ML-r²SCAN with HSE06 band edges gives Hf5Ga3 on ZnTe(001) (remark: this method failed a lab check) a Schottky barrier to the conduction band of 1.26 eV.